Predictions of a model fitted to DFT (not first-principles results):

WMo (33-1) (Cm)
functional: ML-DFT (r2SCAN)
r2SCAN-calculated nitrogen adsorption energy ΔE_N: -2.12 eV

AcFePtO<sub>6</sub> (P312)
functional: ML-r²SCAN+U
remark: without LO-TO splitting
top zone-centre optical mode: 666 cm-1